# Surrogate-model predictions for materials that may not exist

Pna21 MgGeN2(010) on P63/mmc WSe2(0001)
functional: ML-r²SCAN+rVV10
remark: this method failed a lab check
work of separation: 0.4 J/m²

P4/mcc TaTe4(100) on P63/mmc PtSb(10-10)
functional: ML-r²SCAN+rVV10
remark: this method failed a lab check
work of separation: 0.5 J/m²

hexagonal WC(10$\bar{1}$1) on tetragonal Ba$_2$ZrO$_4$(001)
functional: ML-r²SCAN+rVV10
remark: this method failed a lab check
work of separation: 1.6 J/m²

cubic MgTe$_2$(100) on hexagonal Ti$_2$AlC(0001)
functional: ML-r²SCAN+rVV10
remark: this method failed a lab check
work of separation: 3.0 J/m²